ML-r²SCAN gives amorphous Si88Al12 oxynitride with 10% N (remark: a learned potential made the glass) a predicted gap with tail states of 4.38 eV.
ML-r2SCAN+rVV10 gives the (010) face of CrS(PS4) in Pnma, #62 a surface energy of 0.22 J/m2.
ML-r²SCAN gives largely disordered NiPb on ZrO2 (remark: a learned potential made the glass) a unrelaxed work of separation of 0.34 J/m².
ML-r²SCAN predicts that Rh8Si in P-31m, #162 has a formation energy of -0.17 eV/atom.